ML estimates for real and hypothetical materials (not first-principles results)

Within ML-r²SCAN, the a-ZrO₂/crystalline HfNb interface, with 2 O/nm² at the interface (remark: a learned potential made the glass; this method failed a lab check) is found to have an effective work function of 3.58 eV.

the a-HfO₂/CdNi interface, with 7 O/nm² at the interface was studied in ML-r²SCAN (remark: a learned potential made the glass; this method failed a lab check), where its effective work function equals 4.99 eV.

the a-SiO₂/crystalline PdRe interface was studied in ML-r²SCAN (remark: a learned potential made the glass; this method failed a lab check), where its effective work function equals 4.61 eV.

Within ML-r²SCAN, the a-Al₂O₃/crystalline Ag₃Pt interface (remark: a learned potential made the glass; this method failed a lab check) is found to have an effective work function of 4.76 eV.

the a-ZrO₂/ScFe interface was studied in ML-r²SCAN (remark: a learned potential made the glass; this method failed a lab check), where its effective work function equals 3.57 eV.

Within ML-r²SCAN, crystalline Zr3LuN4 on amorphous Al2O3 (remark: a learned potential made the glass; this method failed a lab check) is found to have an effective work function of 3.30 eV.

Within ML-r²SCAN, the a-SiO₂/largely disordered BeTa interface (remark: a learned potential made the glass; this method failed a lab check) is found to have an effective work function of 3.84 eV.

HfMn on amorphous HfSiO4 was studied in ML-r²SCAN (remark: a learned potential made the glass; this method failed a lab check), where its effective work function equals 3.92 eV.

Within ML-r²SCAN, the a-ZrO₂/AlZn interface (remark: a learned potential made the glass; this method failed a lab check) is found to have an effective work function of 3.68 eV.

the a-Al₂O₃/Ru₃Mg interface was studied in ML-r²SCAN (remark: a learned potential made the glass; this method failed a lab check), where its effective work function equals 3.60 eV.

Within ML-r²SCAN, the a-Al₂O₃/GaRu interface (remark: a learned potential made the glass; this method failed a lab check) is found to have an effective work function of 4.03 eV.

Ru3Zr on amorphous Al2O3 with 4.5 O/nm² between them was studied in ML-r²SCAN (remark: a learned potential made the glass; this method failed a lab check), where its effective work function equals 4.57 eV.